Estimates, from a fitted model

# ML-estimated Debye θ [kelvins]; ML-estimated atomic volume [Å³]; ML-estimated enthalpy of formation ΔH_f [eV/atom]; ML-estimated thermal conductivity [W/(m K)]
Mg<sub>2</sub>Cu<sub>3</sub> intermetallic: 331 14.81 -0.09 110
SrIn3Cl: 177 27.6 -0.83 17
TaBe4Fe: 612 9.91 -0.25 26
Hf0.5ZrAs1.08Se0.39: 338 19.44 -1.34 7.1
monoclinic K<sub>0.98</sub>Na<sub>0.02</sub>LuW<sub>2</sub>O<sub>8</sub> (C2/c, monoclinic): 302 12.81 -2.69 3.0
copper bismuth selenide Cu<sub>3</sub>BiSe<sub>4</sub>: 198 22.9 -0.23 4.3
cubic GdMgCu<sub>4</sub> intermetallic (F-43m, cubic): 282 15.86 -0.21 29
zinc copper sulfide ZnCuS<sub>2</sub>: 306 18.53 -0.62 10